Q: What does ML-r2SCAN shifted to the HSE06 gap give for Y(CrF4)F (P4/n)?
A: The direct absorption at 589 nm is 0.0 per μm.